Estimates, from a fitted model

Columns: ML-estimated lattice thermal conductivity [W m⁻¹ K⁻¹]; ML-estimated characteristic Debye temperature [K]; ML-estimated enthalpy of formation from the elements [eV atom⁻¹]
Pd0.15Ru0.85Se2, 8.2 339 -0.51
Pr0.9Fe4Sb11.4As0.6, 1.29 302 -0.22
La3YSb5 (#193), 1.64 229 -1.21
Cs2As2Ge, 0.77 137 -0.51
EuSn2P2, 2.76 242 -0.68
PrPtIn, 2.54 202 -0.98
Ca0.92Fe3.92Os0.08Sb12.04, 1.56 292 -0.18
TeS, 1.90 166 0.00
Zn2MgSb2, 1.54 229 -0.27
Ca4.9Ir9.1Sb7, 2.80 218 -0.63
Nd0.0091Ce0.9009Fe4Sb11.97 (#204), 1.53 303 -0.23
NaBiSe, 0.78 161 -0.65
Zn0.99Ga0.01As0.01S0.99, 21.9 342 -1.04
Yb0.8648Ca0.0752Fe4Sb12.07, 1.21 286 -0.19
SrAl2P2, 10.7 426 -0.93
AlB, 22.5 745 -0.12
Pt0.995Rh0.005P2, 48.5 474 -0.77
Sm2PtSe, 3.51 216 -1.61
CuVFe2 (Fm-3m), 18.7 421 -0.01
SiTlTe3, 0.58 138 -0.23
Yb2HgS4 (Fd-3m), 1.70 208 -1.57
NbGaP, 10.2 448 -0.73
AuPrTe, 1.52 200 -1.17
LiBTe2 (#225), 4.88 195 -0.34
CuIn0.62Ga0.38Te2, 4.01 207 -0.34
ZrBOs, 21.6 439 -0.73
Nb0.86Co0.2SbOs0.8, 5.2 299 -0.32
CdInAgSe3, 0.83 168 -0.55
Ba5Al2Sb6, 0.79 190 -1.00
Ca2LiBi5Te2Se8, 0.68 188 -0.77
Ge0.99Ti0.02Te0.5S0.5 (#160), 0.95 200 -0.25
HoAlZnTe4, 1.28 191 -0.93